Neural-network predictions for possibly hypothetical materials (not calculations):

At the ML-r2SCAN level, GaBe2LiSe4 (I-42m) shows a shear modulus μ of 34 GPa.

According to ML-HSE06, LiSrYH4F2 (I4mm) has a predicted band gap E_g of 2.3 eV.

According to ML-r2SCAN, Li12Na7RbGe4I2O17 (I4/m) has a shear modulus μ of 30 GPa.

At the ML-r²SCAN+rVV10 with HSE06 band edges level, Cs2PtCl6(110) [Fm-3m] deposited on YPO4(110) [I41/amd], lattice match 2 shows a valence band offset ΔE_v (positive if lower in YPO4) of 0.7 eV.

According to ML-r²SCAN+rVV10, Au4Bi5Sn4Ca6 (010) (Cmmm) has a workfunction of 3.9 eV.

At the ML-r2SCAN level, CrGe4 (100) (Pnnm) shows a workfunction of 4.6 eV.

At the ML-r²SCAN+rVV10 with HSE06 band edges level, monolayer GaSe on RhTe2 (remark: this method failed a lab check) shows a φ_Bn of 1.5 eV.

At the ML-r2SCAN level, GaN(000-1) contacted by Ba shows an interface energy per unit area of 0.8 J/m2.

At the ML-r2SCAN level, C8H16N2O2 (100) (P21/c) (from the bulk band edges) shows an E_vac − E_VBM of 5.3 eV.

At the ML-r²SCAN with HSE06 band edges level, GaP(001) contacted by NbCr2 (remark: this method failed a lab check) shows a φ_Bn of 1.1 eV.

According to ML-r²SCAN+rVV10, Pr2Zn5Te4PbAu6 (Amm2) has a shear modulus μ of 25 GPa.

At the ML-r²SCAN+rVV10 level, B30H26N4S4 (P-1) shows an electron effective mass of 5 m_0.

According to ML-PBEsol, the (210) surface of LiCuAs (F-43m) has a workfunction of 4.2 eV.

According to ML-HSE06, a neutral Se vacancy in KCa4AgAs2Se2 (Pmmn) (Se-rich) has a formation enthalpy of 4.9 eV.

According to ML-r2SCAN, PbSn2F6 (Immm) has a m_h of 2.2 m_0.

At the ML-r2SCAN level, an amorphous SiO2/HfO2 gate stack with 75% Yb–25% Gd oxide dipole layer (remark: a learned potential made the glass; this method failed a lab check; the HfO2 is largely crystalline) shows a threshold-voltage change (ΔV_TH) of -0.33 V.